Estimates from a network trained on simulations for real and hypothetical materials (not calculations).

With ML-r2SCAN+U, we obtain for PbFe₃O₁₃As₃ (No. 11) a hole eff. mass of 4.4 m0.
With ML-r2SCAN+rVV10, we obtain for Si₀.₆P₀.₃₃Al₀.₀₇O₂.₁₃ glass (remark: a learned potential made the glass) an energy of formation of -2.74 eV atom⁻¹.
With ML-r2SCAN+rVV10, we obtain for double-layer TaCo₂TeS (remark: this method failed a lab check) an energy per unit area required to separate the layers of 0.376 J/m^2.
With ML-r2SCAN+rVV10, we obtain for double-layer ZrSTe (remark: this method failed a lab check) an energy per unit area required to separate the layers of 0.293 J/m^2.
With ML-r2SCAN, we obtain for Y5Ir2Cu2 (I-42d) a predicted energy gap of 0.00 eV.
With ML-r2SCAN with hybrid band edges, we obtain for the amorphous Nb₀.₇Si₀.₃O₂.₃₅/Si heterojunction (remark: a learned potential made the glass; this method failed a lab check) an electron barrier height of 0.36 eV.
With ML-r2SCAN, we obtain for Zn₅Cu₇Sr (No. 44) a ΔHf of -0.09 eV atom⁻¹.
Calculations on cubic Cu₃NbSe₄(110) deposited on cubic Cu₃TaSe₄(100) with ML-r2SCAN+rVV10 with HSE06 band edges yield a valence-band edge of Cu₃NbSe₄ above that of Cu₃TaSe₄ of 0.42 eV.
With ML-r2SCAN+rVV10, we obtain for Pa-3 FeS2(100) on P42/ncm AuBr(001) (remark: this method failed a lab check) a work per unit area to separate the interface into two free surfaces of 0.31 J/m^2.
With ML-r2SCAN+rVV10, we obtain for a single platinum impurity atom in Sb (No. 166) a solution enthalpy referenced to the pure solute element of 0.11 eV.
Calculations on Y₅Sb₂Br₉ (No. 14) with ML-r2SCAN+rVV10 yield a ΔHf of -1.86 eV atom⁻¹.
Calculations on BiCrScBa₅Se₈ (No. 11) with ML-r2SCAN+rVV10 yield a ΔHf of -1.91 eV atom⁻¹.
Calculations on interstitial F diffusion in ThRbSe₂F (No. 11) (ion charge: -1, path: the easiest) with ML-HSE06 on a learned potential's paths yield a migration barrier of 0.49 eV.
With ML-r2SCAN with HSE06 band edges, we obtain for interstitial B in BPO4 (P3121) (remark: further charges may be stable) an acceptor ionization energy (0/-1) of 5.68 eV.
Calculations on Zn₂Au₂Pd₃ (No. 12) with ML-r2SCAN yield an incompressibility of 154 GPa.
With ML-r2SCAN+rVV10, we obtain for YAsSe₄ (No. 1) a ΔHf of -0.89 eV atom⁻¹.
With ML-DD-RSH-CAM, we obtain for the H interstitial in Sc₅AgSe₈ (No. 216) (remark: further charges may be stable) a (+1/0) level relative to the valence band maximum of 1.65 eV.
With ML-r2SCAN, we obtain for an amorphous SiO₂–HfO₂ dielectric stack incorporating a layer of Ce–Y–O with cation fractions of 50% Ce and 50% Y (remark: a learned potential made the glass; this method failed a lab check; the HfO2 is largely crystalline) a threshold voltage shift ΔVth of -0.450 V.
Calculations on BeMgSi₂Sb₄ (No. 82) with ML-r2SCAN yield a modulus of elasticity in shear of 30.5 GPa.
Calculations on Ga₃TlCs₂F₁₂ (No. 166) with ML-r2SCAN yield a ΔHf of -2.91 eV atom⁻¹.
Calculations on an amorphous SiO₂–HfO₂ dielectric stack incorporating a layer of Ba–Ag–O with cation fractions of 75% Ba and 25% Ag with ML-r2SCAN (remark: a learned potential made the glass; this method failed a lab check; the HfO2 is largely crystalline) yield a threshold voltage shift ΔVth of -1.344 V.
Calculations on rhombohedral RbErO₂(101̄1) deposited on cubic Ge(110) with ML-r2SCAN+rVV10 with HSE06 band edges (remark: 4f levels left out) yield a valence-band edge of RbErO₂ above that of Ge of -3.16 eV.
With ML-PBEsol, we obtain for Mo₇V₂Be₅C₆ (No. 160) a ΔHf of -0.27 eV atom⁻¹.
With ML-r2SCAN+rVV10, we obtain for C16H14Cl2O3 (P21) an effective mass of electrons of 8.4 m0.
Calculations on the Ir₂P/CdTe(110) metal-semiconductor junction with ML-r2SCAN with HSE06 band edges (remark: this method failed a lab check) yield an electron barrier height of 0.24 eV.
Calculations on Si₀.₇₆Zr₀.₁₉B₀.₀₅O₁.₉₇₅ glass with ML-r2SCAN with HSE06's shift (remark: a learned potential made the glass; this method failed a lab check) yield a predicted Tauc gap energy ET of 6.05 eV.
Calculations on the Br impurity in Ag at T = 400 K with ML-r2SCAN yield a grain-boundary segregation free energy ΔG_seg of -0.60 eV.
With ML-r2SCAN+rVV10, we obtain for Ta₂IBr₃Cl₂O₂ (No. 164) an incompressibility of 22.3 GPa.
Calculations on Y₇InO₁₂ (No. 15) with ML-HSE06 yield a low-frequency dielectric constant of 13.0.
Calculations on amorphous SiO2/HfO2 with an oxide layer of 50% Ac and 50% U, at 3.6×10¹⁴ cations/cm² with ML-r2SCAN (remark: a learned potential made the glass; this method failed a lab check; the HfO2 is largely crystalline) yield a threshold voltage shift ΔVth of -0.335 V.
Calculations on Hf6PtCa (Pm-3) with ML-r2SCAN yield a ΔHf of -0.18 eV atom⁻¹.
Calculations on Mn₂SnF₆ (No. 15) with ML-r2SCAN yield a hole eff. mass of 7.3 m0.